Output of a DFT surrogate for known or invented materials (not calculations):

* amorphous Zn0.61In0.21Zr0.18O1.285: ML-r2SCAN+rVV10 (remark: a learned potential made the glass) elastic modulus (E) 103 GPa
* amorphous Hf0.56Ta0.37La0.07O2.15: ML-r2SCAN+rVV10 (remark: a learned potential made the glass) elastic modulus (E) 122 GPa
* amorphous Ni78B22 oxynitride with 24% N: ML-r2SCAN+rVV10 (remark: a learned potential made the glass) elastic modulus (E) 95 GPa
* amorphous Ga0.37Si0.07Te0.56: ML-r2SCAN+rVV10 (remark: a learned potential made the glass) elastic modulus (E) 31.0 GPa
* amorphous Al50La21Hf19Si10 oxynitride with 50% N: ML-r2SCAN+rVV10 (remark: a learned potential made the glass) elastic modulus (E) 137 GPa
* amorphous Ga0.23Zn0.12Sb0.25Se0.4: ML-r2SCAN+rVV10 (remark: a learned potential made the glass) elastic modulus (E) 39.6 GPa
* amorphous Co0.69Nb0.12Al0.1B0.09: ML-DFT (r2SCAN) (remark: a learned potential made the glass; the modulus is about 15% above a fully relaxed glass's) elastic modulus (E) 161 GPa
* amorphous Ga15Ge61Te24: ML-r2SCAN+rVV10 (remark: a learned potential made the glass) elastic modulus (E) 59 GPa
* amorphous Fe0.43Co0.14P0.43: ML-DFT (r2SCAN) (remark: a learned potential made the glass; the modulus is about 15% above a fully relaxed glass's) elastic modulus (E) 164 GPa
* amorphous Zn0.69Ga0.15In0.16Ox: ML-r2SCAN+rVV10 (remark: a learned potential made the glass) elastic modulus (E) 96 GPa
* amorphous germanium lutetium oxynitride (Lu/(Ge+Lu) = 0.2, N/(N+O) = 0.5): ML-r2SCAN+rVV10 (remark: a learned potential made the glass) elastic modulus (E) 109 GPa
* amorphous Al43K34Si16Zr7 oxide: ML-r2SCAN+rVV10 (remark: a learned potential made the glass) elastic modulus (E) 56 GPa
* amorphous Zn0.11As0.25Se0.64: ML-r2SCAN+rVV10 (remark: a learned potential made the glass) elastic modulus (E) 17.8 GPa
* amorphous Sb20Ge5S75: ML-r2SCAN+rVV10 (remark: a learned potential made the glass) elastic modulus (E) 15.8 GPa
* amorphous Mo0.42Co0.1B0.48: ML-DFT (r2SCAN) (remark: a learned potential made the glass; the modulus is about 15% above a fully relaxed glass's) elastic modulus (E) 271 GPa
* amorphous As0.13Te0.21Se0.66: ML-r2SCAN+rVV10 (remark: a learned potential made the glass) elastic modulus (E) 14.7 GPa
* amorphous Si0.35Pb0.34Al0.31O1.505: ML-r2SCAN+rVV10 (remark: a learned potential made the glass) elastic modulus (E) 53 GPa
* amorphous P63B17Co10Zr10: ML-DFT (r2SCAN) (remark: a learned potential made the glass; the modulus is about 15% above a fully relaxed glass's) elastic modulus (E) 102 GPa
* amorphous Si0.67La0.27Sr0.06O1.805: ML-r2SCAN+rVV10 (remark: a learned potential made the glass) elastic modulus (E) 69 GPa
* amorphous Ta0.56Ba0.44O1.84: ML-r2SCAN+rVV10 (remark: a learned potential made the glass) elastic modulus (E) 56 GPa
* amorphous Mg69Si24Zr7 oxide: ML-r2SCAN+rVV10 (remark: a learned potential made the glass) elastic modulus (E) 117 GPa
* amorphous Hf0.47Y0.23Si0.16Zr0.14O1.885: ML-r2SCAN+rVV10 (remark: a learned potential made the glass) elastic modulus (E) 126 GPa
* amorphous Ga0.55Al0.27W0.15Sn0.03O1.74: ML-r2SCAN+rVV10 (remark: a learned potential made the glass) elastic modulus (E) 95 GPa
* amorphous Sr38Hf30La17Y15 oxide: ML-r2SCAN+rVV10 (remark: a learned potential made the glass) elastic modulus (E) 83 GPa
* amorphous Ge0.03Sb0.9Se0.07: ML-r2SCAN+rVV10 (remark: a learned potential made the glass) elastic modulus (E) 30.9 GPa
* amorphous Sc53Si26B21 oxynitride with 36% N: ML-r2SCAN+rVV10 (remark: a learned potential made the glass) elastic modulus (E) 121 GPa
* amorphous Nb0.56Ge0.25Se0.19: ML-r2SCAN+rVV10 (remark: a learned potential made the glass) elastic modulus (E) 116 GPa
* amorphous La0.57Sc0.43O1.5: ML-r2SCAN+rVV10 (remark: a learned potential made the glass) elastic modulus (E) 96 GPa
* amorphous Hf0.81Nb0.11Y0.08O2.02: ML-r2SCAN+rVV10 (remark: a learned potential made the glass) elastic modulus (E) 141 GPa
* amorphous Ge0.27Te0.37Se0.36: ML-r2SCAN+rVV10 (remark: a learned potential made the glass) elastic modulus (E) 17.6 GPa
* melt-quenched amorphous SiAlPGeOx (Si:Al:P:Ge = 49:28:12:11): ML-r2SCAN+rVV10 (remark: a learned potential made the glass) elastic modulus (E) 68 GPa
* amorphous Zn67Ga27W6 oxide: ML-r2SCAN+rVV10 (remark: a learned potential made the glass) elastic modulus (E) 89 GPa